Estimates for ideal, clean interfaces

cubic NdS(100) grown on cubic ScF3(100) by surrogate r²SCAN+rVV10 (remark: this method failed a lab check: work of separation) -> ideal work of separation 0.97 J m-2
cubic Cu(111) grown on tetragonal WB(112) by surrogate r²SCAN+rVV10 -> ideal work of separation 3.44 J m-2
hexagonal Ta2AlC(0001) grown on hexagonal Tb(10-10) by surrogate r²SCAN+rVV10 -> ideal work of separation 3.36 J m-2
rhombohedral Ti8C5(0001) grown on cubic NdSb(100) by surrogate r²SCAN+rVV10 -> ideal work of separation 2.28 J m-2
cubic LuIr2(111) grown on cubic Ag2O(110) by surrogate r²SCAN+rVV10 (remark: this method failed a lab check: work of separation) -> ideal work of separation 4.16 J m-2
P63/mmc Ru2B3(10-11) on I4/mmm Bi2O2Se(112) by surrogate r²SCAN+rVV10 (remark: this method failed a lab check: work of separation) -> ideal work of separation 1.47 J m-2
hexagonal TiB2(0001) grown on trigonal Ta2N(0001) by surrogate r²SCAN+rVV10 -> ideal work of separation 8.86 J m-2
orthorhombic Ba2ZnSb2(110) grown on tetragonal MgF2(110) by surrogate r²SCAN+rVV10 -> ideal work of separation 0.55 J m-2
rhombohedral CaSnF6(01-12) grown on cubic AlAs(110) by surrogate r²SCAN+rVV10 -> ideal work of separation 0.8 J m-2
tetragonal In(101) grown on rhombohedral RbSmS2(11-20) by surrogate r²SCAN+rVV10 (remark: this method failed a lab check: work of separation) -> ideal work of separation 0.67 J m-2
cubic TbAs(100) grown on trigonal La2O3(0001) by surrogate r²SCAN+rVV10 (remark: this method failed a lab check: work of separation) -> ideal work of separation 0.77 J m-2
orthorhombic Nb5B6(010) grown on orthorhombic Co2Si(101) by surrogate r²SCAN+rVV10 -> ideal work of separation 5.17 J m-2